Mg₈Te₃Se₇S₂ [No. 42] by ML-r2SCAN+rVV10 shifted to the HSE06 gap → real refractive index (589 nm) 2.80
Li₂CePAs [No. 140] by ML-r2SCAN shifted to the HSE06 gap → real refractive index (589 nm) 3.77